# A fitted model's guesses (not simulated directly)

ML-r²SCAN run on MgAl9Ga3 (P4122) finished: single-crystal elastic constant C13 = 61 GPa
ML-r²SCAN run on ZrTi3Sb2P2 (P3m1) finished: single-crystal elastic constant C13 = 89 GPa
ML-r²SCAN run on Tc5W (Cmmm) finished: single-crystal elastic constant C13 = 224 GPa
ML-r²SCAN run on HfTi2Ga3Cu5Rh (C2221) finished: single-crystal elastic constant C13 = 129 GPa
ML-r²SCAN run on Ca13La3V2Cu (Fmm2) finished: single-crystal elastic constant C13 = 14 GPa
ML-r2SCAN+rVV10 run on Nb2Sb3S8 (P422) finished: single-crystal elastic constant C13 = 14 GPa
ML-r²SCAN run on Al4Ge (R-3m) finished: single-crystal elastic constant C13 = 64 GPa
ML-r²SCAN run on CaLaPtCu (Amm2) finished: single-crystal elastic constant C13 = 47 GPa
ML-r2SCAN+rVV10 run on C12H8N4NiO2 (P21/c) finished: single-crystal elastic constant C13 = 18 GPa
ML-r²SCAN run on FeIr3Cu2N3 (Amm2) finished: single-crystal elastic constant C13 = 160 GPa
ML-r²SCAN run on Sc2TiNiAs2P2 (P4/nmm) finished: single-crystal elastic constant C13 = 75 GPa
ML-r2SCAN+rVV10 run on Sr2YBiSe5 (P212121) finished: single-crystal elastic constant C13 = 30 GPa